Rough figures, taken from calculations and perturbed at random

approximate HSE06 gives a single N vacancy and Ti substituting for Si side by side in β-Si3N4 a binding energy for all-neutral constituents of 1.25 eV.
approximate HSE06 predicts that the +5 state of interstitial Ta atoms in crystalline InGaZnO4, with Ga and Zn ordered in rows (remark: The r2SCAN search in the smaller supercell gave a path whose top lies 0.4 eV above this path's highest saddle in that same cell; In r2SCAN a form with the displaced host atom further from the guest, or the host further rearranged, lies up to 1.2 eV below the lowest compact form) has a hopping barrier for long-range diffusion (along [0 1 0]) of 1.67 eV.